1. junction between β-(Al0.125Ga0.875)2O3 and β-Ga2O3 (substrate: β-In0.5Ga1.5O3(−201)): an ML model of a dielectric-dependent hybrid + spin-orbit coupling (remark: this method failed a lab check) CBO (β-Ga2O3 − β-Al0.25Ga1.75O3) -0.2 eV
2. junction between β-Al1.25In0.5Ga0.25O3 and β-AlIn0.25Ga0.75O3 (substrate: β-Al1.25In0.25Ga0.5O3(−201)): an ML model of a dielectric-dependent hybrid + spin-orbit coupling (remark: this method failed a lab check) CBO (β-AlIn0.25Ga0.75O3 − β-Al1.25In0.5Ga0.25O3) 0.0 eV
3. junction between PbZr0.25Sn0.75O3 and PbHf0.75Sn0.25O3 (substrate: NdScO3(001)): an ML model of a dielectric-dependent hybrid + spin-orbit coupling (remark: this method failed a lab check) CBO (PbHf0.75Sn0.25O3 − PbZr0.25Sn0.75O3) 0.0 eV
4. junction between SrGeO3 and CaHf0.25Sn0.75O3 (substrate: SrTiO3(001)): an ML model of a dielectric-dependent hybrid + spin-orbit coupling (remark: this method failed a lab check) CBO (CaHf0.25Sn0.75O3 − SrGeO3) 3.0 eV